Estimates from a network trained on simulations for possibly hypothetical materials (not first-principles results):

## SrZnGe4O10 (P4/ncc)
ML-r²SCAN results
widest phonon gap: 133 cm-1

## Y3ErZnSi2Ir3 (P4/nmm)
ML-r²SCAN results
mean interband ε2 from 800 to 2500 nm: 27

## Hf2Ti2Fe3Si5Sn3 (P21/c)
ML-r²SCAN results
daylight through a 10 nm film: 21 %

## Pr4Ni25 (P6/mmm)
ML-r²SCAN results
permittivity at 633 nm (ε2): 23

## Ca2AlIrO6 (P21/c)
ML-r²SCAN results
log moment slope with log volume: 0.1

## TiB(210) (FeB structure) with a Rh(001) overlayer
ML-r2SCAN+rVV10 results
remark: this method failed a lab check
work of adhesion (at most twice the metal's surface energy): 6 J/m²

## ZnNiSnF6 (P-31c)
ML-r2SCAN+U shifted to the HSE06 gap results
refractive index at 589 nm: 1.7

## TaMoN(001) [P4/nmm]/BeSe(100) [F-43m] stack
ML-r2SCAN+rVV10 results
shortest distance across: 1.6 Å

## Au4Pt4Bi (I4/m)
ML-r²SCAN results
interband ε2 (5 eV): 6.4

## Ti2MnPd3O8 (P-1)
ML-r2SCAN+U results
net moment: 0.00 μB per atom

## SiN3 (Fd-3m), at T = 300 K
ML-r2SCAN+rVV10 results
lattice thermal conductivity: 28 W/(m K)

## AgZn(CO3)2 (P-1), at T = 300 K
ML-r²SCAN results
heat capacity weighted anharmonic linewidth percent of frequency: 2.6

## (011) MgRh2F8 surface (P21/c), from the bulk band edges
ML-HSE results
electron affinity: 5.9 eV

## Sr3TiSi3Bi6O20 (R3)
ML-r²SCAN results
distance to the next conduction band: 0.1 eV

## SrBe2N2 (I4/mcm), C dopant on a N site
ML-HSE results
remark: further charges may be stable
transition level below conduction band (+1/0): 2.5 eV

## Cr2TiMoO6 (R3)
ML-r2SCAN+U results
hole mass (in the ab plane): 7 m_e